A machine-learned model estimated all of the following values to approximate the stated functional; they are not calculations or measurements. Some random noise has been added.

As for the Mo(110)/CoSi(110) (FeSi structure) stack with S impurities at 8.6e14 cm⁻² between the layers (remark: not checked against measurements), the relaxed adhesion energy (work per area to split the interface, minimized over which surface keeps the impurity) with ML-r2SCAN comes out at 0.37 J/m².
Modelling the nearest-neighbour configuration of the W-on-Ti substitution and the F interstitial in rutile TiO2 with ML-HSE06, one finds that the pairing energy (isolated neutral defects minus neutral pair, positive if bound) is about 1.91 eV.
What does ML-HSE06 give for the defect-pair binding energy (all species neutral, positive for attraction) of TiO2 (P42/mnm) with the La-on-Ti substitution sitting right next to In occupying one Ti site? about -0.2 eV.
The ML-HSE06 complex binding energy (sum of the two neutral formation energies minus that of the neutral pair) for fluorite CaF2 with one Sb atom in place of a host F atom sitting right next to substitutional Zr on the Ca site is 2.9 eV.
The value we adopt for the ML-HSE06 defect-defect binding energy of the nearest-neighbour configuration of substitutional Sb on the O site and the Fe_Si substitutional defect in HfSiO4 (I41/amd) (remark: all defects neutral) is 3.2 eV.
Result for an interface holding O at a coverage of 0.20 ML between Au(111) and Ta-ended ε-Fe2N-type Ta2N(10-11) (remark: not checked against measurements), ML-r2SCAN level, work of separation (relaxed separated slabs minus the joined interface, per unit area, with the impurity on its preferred side): 1.94 J/m².
ML-HSE06 puts the pair binding energy for the Ta interstitial and the B_i defect on neighbouring sites in Al2O3 (C2/m) (remark: all defects neutral) at 3.09 eV.
If ML-r2SCAN is used for a layer of Pd(111) on a substrate of ζ-Fe2N-type Mo2C(101) with Mg at an areal density of 14.2 nm^-2 sandwiched between them (remark: not checked against measurements), the resulting relaxed work of separation (cost per unit area of detaching the film, with the impurity on the more favourable face) is 3.0 J/m².
For reference, the ML-HSE06 binding energy of the added interstitial for the Cu_i defect trapped by a single MgV defect in Ge (Fd-3m) (remark: all defects neutral) is 2.53 eV.
When one B atom in place of a host Si atom at the interface between RuZn3 and Si(001) (remark: an idealized interface) is treated with ML-r2SCAN, the energy of segregation (dopant at the optimal interface site minus dopant in the semiconductor) is -0.7 eV.
Within ML-r2SCAN, the solute segregation energy (energy with the dopant at its preferred interface site less that with it in the semiconductor) for ScSi (CrB type) on Si(111) with the Mo interstitial at the interface (remark: an idealized interface) comes to about -1.7 eV.
In this work, the interface segregation energy (lowest-energy interface site minus semiconductor bulk site) for the Sb_Si substitutional defect at the boundary between Si(110) and a film of PtGe2 (remark: an idealized interface) at the ML-r2SCAN level is -0.88 eV.
In the ML-r2SCAN description of a single Mn interstitial at the buried interface of Ti2Pd-covered Ge(110) (remark: an idealized interface), the dopant segregation energy is about -3.1 eV.
